Neural-network predictions for known or invented materials

With ML-r²SCAN, we obtain for ScCu19Sn15Rh2 (C2/m) a R at λ = 550 nm of 66.5 %.

With ML-r²SCAN+rVV10 and r²SCAN, we obtain for SiBMoSe<sub>4</sub>S (No. 164) an electron polaron mass of 0.57 m_e.

Calculations on WMoSeS<sub>3</sub> (No. 156) with ML-r²SCAN+rVV10 and r²SCAN yield an IR intensity summed over all modes of 73 km/mol.

With ML-r²SCAN, we obtain for Li2PtP2O7 (Imma) a Debye temp. (from avg. phonon frequency) of 950 K.

Calculations on ordered AlS<sub>2.5</sub>Te<sub>0.5</sub> (No. 39) with ML-r²SCAN+rVV10 and r²SCAN yield a largest thin-film piezoelectric coefficient e<sub>31</sub>,f of 0.259 C/m2.

Calculations on MgCu<sub>10</sub>Bi<sub>3</sub>P<sub>3</sub>O<sub>21</sub> (No. 15) with ML-r²SCAN and HSE06 yield a birefringence of 0.083.

Calculations on Mg<sub>2</sub>TaIn<sub>9</sub>Ga<sub>2</sub>Ni<sub>2</sub> (No. 156) with ML-r²SCAN yield a formation enthalpy with spin-orbit coupling of -0.07 eV atom⁻¹.

With ML-r²SCAN, we obtain for Na<sub>3</sub>BiSc<sub>2</sub>Te<sub>6</sub> (No. 12) a cohesive energy with SOC of 3.22 eV atom⁻¹.

Calculations on Pt(001) on SrF2(111) (fluorite structure) with ML-r²SCAN+rVV10 (remark: this method failed a lab check) yield an adhesion energy W<sub>ad</sub> (capped at twice the metal's surface energy) of 0.55 J/m^2.

With ML-r²SCAN, we obtain for LuPt<sub>2</sub>Si<sub>2</sub> (No. 129) an estimated band gap with SOC of 0.00 eV.

Calculations on BaMgIr<sub>2</sub>Ga<sub>2</sub> (No. 164) with ML-r²SCAN yield an elastic stiffness constant C<sub>13</sub> of 45 GPa.

With ML-r²SCAN+rVV10, we obtain for Pm-3m SrMg(111) on P63/mmc MoSe2(0001) an interface dipole Δ of -1.71 eV.